Approximate values from a learned model:

formula & symmetry & functional & L* \\
\hline
TiPd9Te2 & P4/mmm & ML-DFT (r2SCAN) & 81.6 \\
thallium(I) telluride & Fm3̄m & ML-DFT (r2SCAN) & 77.1 \\
Zr₅Ta₅Co₄CuAu & Cmc2₁ & ML-DFT (r2SCAN) & 79.7 \\
TbOs₂ & C2/m & ML-DFT (r2SCAN) & 81.3 \\
La₂Ag₃AuZn₄ & P1 & ML-DFT (r2SCAN) & 83.9 \\
Ta₆VPt & Pm3̄ & ML-DFT (r2SCAN) & 84.0 \\
ScPd2Cu3 & I4/mmm & ML-DFT (r2SCAN) & 77.9 \\
Sc₆Pd₅Bi & Immm & ML-DFT (r2SCAN) & 67.9 \\
Sr2NiV & Amm2 & ML-DFT (r2SCAN) & 75.7 \\
La4IrAl3 & Pmm2 & ML-DFT (r2SCAN) & 79.2 \\
Ti₂In₄Ga₂Pd₁₃ & Pc & ML-DFT (r2SCAN) & 81.2 \\
BaMgPd2In2 & P-3m1 & ML-DFT (r2SCAN) & 80.9 \\
Pt₄Cd₅Ga₂ & P2/m & ML-DFT (r2SCAN) & 79.4 \\
ScHf₂AgN & P4/mmm & ML-DFT (r2SCAN) & 75.2 \\
TbFeAl2 & Cmcm & ML-DFT (r2SCAN) & 77.9 \\
Au₄GeTe₃ & I4/mmm & ML-r2SCAN+rVV10 & 88.7 \\
Y₂CoB₆ & Pbam & ML-DFT (r2SCAN) & 71.5 \\
Zr₃Pd₂Al₄ & C2/m & ML-DFT (r2SCAN) & 75.8 \\
Sr₃Pt₃Cu & C2/m & ML-DFT (r2SCAN) & 71.0 \\
TiTa₄W₃ & P4/mmm & ML-DFT (r2SCAN) & 74.8 \\
Nb₅IrAu₃ & I4/mmm & ML-DFT (r2SCAN) & 81.4 \\
La₅Te₅Pt₂ & P4/mbm & ML-DFT (r2SCAN) & 63.7 \\
AuY₄Se₂S & P2/m & ML-r2SCAN+rVV10 & 69.1 \\
Sr2Au3Zn4Ga & P-1 & ML-DFT (r2SCAN) & 87.2 \\